Machine-learning estimates, not calculations

Fd-3m Si(111) on F-43m ZnS(111)A was studied in surrogate r²SCAN+rVV10, where its work per unit area to separate the interface into two free surfaces equals 1.47 J/m^2.
Within surrogate r²SCAN+rVV10, Fm-3m HfN(100) on Ccce AuSn4(010) is found to have a work per unit area to separate the interface into two free surfaces of 1.49 J/m^2.
a Pt2B (0001)/ScAl3 (111) stack was studied in surrogate r²SCAN+rVV10, where its work per unit area to separate the interface into two free surfaces equals 4.23 J/m^2.
C2/m CuAl(001) on P-6m2 LiPd(0001) was studied in surrogate r²SCAN+rVV10, where its work per unit area to separate the interface into two free surfaces equals 3.16 J/m^2.
Pnma SrCO3(001) on F-43m BeTe(110) was studied in surrogate r²SCAN+rVV10, where its work per unit area to separate the interface into two free surfaces equals 0.33 J/m^2.
Pd (111) in contact with Si3N4 (0001) (α-silicon nitride type) was studied in surrogate r²SCAN+rVV10 (remark: this method failed its lab check), where its reversible work per unit area to separate the interface into two free surfaces equals 1.99 J/m^2.
a CuAl (10-1)/ThNi2 (10-10) stack was studied in surrogate r²SCAN+rVV10, where its work per unit area to separate the interface into two free surfaces equals 4.33 J/m^2.
an Au (111)/ThTe (110) stack was studied in surrogate r²SCAN+rVV10, where its work per unit area to separate the interface into two free surfaces equals 2.24 J/m^2.